Machine-learning estimates, not calculations

HfZrO₄ (hafnium zirconium oxide) (space group Pc), Ag–Re defect pair (Ag_Zr–Re_Zr), an ordered alloy; surrogate HSE06 (remark: shallow levels aren't counted); transition level ε(+/0) measured from the VBM: 1.36 eV
monoclinic HfO₂ (space group P2₁/c), In–Cr defect pair (In_Hf–Crᵢ); ML-estimated HSE06; E_bind (Fermi energy at the conduction band edge, isolated defects minus complex): 0.07 eV
α-Al₂O₃ (space group R3̄c), Fe–Ti defect pair (Fe_Al–Ti_Al); surrogate HSE06; E_bind (Fermi energy at the conduction band edge, isolated defects minus complex): -0.43 eV
rock-salt TaC, Va_C-mediated Au_C diffusion; ML-estimated r²SCAN; migration barrier: 3.94 eV